Compound & Space group & System & Method & Result \\
\hline
orthorhombic AsBeGaTe(100) slab & Pmm2 & - & ML-r²SCAN & surface energy σ 0.60 J/m² \\
orthorhombic Li$_{2}$HgCl$_{4}$ (lithium mercury chloride) & Cmmm & - & ML-r2SCAN+rVV10 & predicted VBM–CBM gap 2.89 eV \\
hexagonal pentavanadium octasulfide(20-21) slab & P6$_{3}$/mmc & - & ML-r²SCAN & NH$_{2}$ adsorption energy using the regularized-restored SCAN (r²SCAN) functional -0.77 eV \\
rhombohedral ordered BeTe$_{0.5}$Se$_{0.5}$ & R3m & pair of Se_Be and Be_Se antisite defects, charge: 0 & ML-r²SCAN & energy cost of swapping two nearby atoms 7.50 eV \\